Surrogate-model predictions

Formula, Theory, Work of separation (WoS) [J/m²]
R-3m RbSmO2(0001) on Cmc21 K2S3(110), estimated r²SCAN+rVV10, 0.43